Estimates, from a fitted model

For each compound: ML-estimated band gap [electron volts]; ML-estimated characteristic Debye temperature [K]; ML-estimated formation enthalpy [eV/at.]
Li₀.₃₂InAg₀.₆₈Se₂ | 1.51 183 -0.62
Y0.85Lu0.15Bi2ClO4 | 2.45 293 -2.2
Ga₀.₂Al₀.₈Cl₃ | 6.35 176 -1.7
Nd₃TaTe₃O₄ | 1.14 243 -2.7
CsTiSb₂S₈ (No. 9) | 1.64 200 -0.71
Al0.135Ga0.365In0.5As (F-43m) | 1.01 281 -0.37
Cs₁.₂K₀.₈Cd₂Te₃ | 2.20 128 -0.9
Be₂CaW₀.₉₇Mo₀.₀₃S₆ | 2.17 284 -1.1
BiO7Pr3 | 2.49 375 -2.9
BaLa₂Ga₂O₇ (No. 139) | 4.32 443 -3.1
Li₃Te₄ | 0.82 182 -0.69
K₃Sr₃InP₃.₆As₀.₄ | 1.46 245 -0.9
Ca₇Ir₆O₁₉ | 0.30 409 -2.0
SiHg2GeP4 (I-4) | 1.43 301 -0.12
Ba₂CdS₅ | 2.57 220 -1.5
Tl₃Nb₂SbSe₁₁ | 1.13 149 -0.48
NaSrCO₃F | 6.38 380 -2.6
ScNiSeO | 0.69 297 -1.9
Cu₀.₁₄In₀.₈₆Cr₂Se₄ | 0.98 229 -0.67
InP0.88Sb0.12 | 1.07 282 -0.31
AgSc(SeO₃)₂ | 4.13 282 -1.6
Na₀.₁₆Li₁.₈₄NiSn₃Se₈ | 0.95 200 -0.63
Sr₂La₂Ti₂Pd₂O₁₁ | 1.79 440 -2.9
Ba₂ZnP₂ | 1.28 242 -1.0
AgBi0.95Y0.05PbSe3 | 0.36 162 -0.37
Ag4TeSe4S | 1.00 158 -0.10
ZnS₀.₀₈Se₀.₉₂ (No. 216) | 2.66 278 -0.9
CaCe₂Se₄ | 1.86 236 -2.2
Ga0.9Sc0.1HO2 | 5.05 562 -1.9
BiTe₀.₉₂Se₀.₀₈Br (No. 156) | 0.59 135 -0.44
Li₂Al₂GeS₆ | 3.83 345 -1.2
SbP₁₂S₁₀ | 2.27 213 -0.19